Estimates from a network trained on simulations for materials that may not exist (not calculations)

ML-G0W0 with spin-orbit coupling run on Ba24Hf3IrO32 (Pm-3m) finished: estimated band gap = 2.1 eV
ML-r²SCAN+rVV10 run on Zr0.38Hf0.33Al0.16Si0.13O1.92 glass (remark: a learned potential made the glass) finished: modulus of elasticity in tension = 131 GPa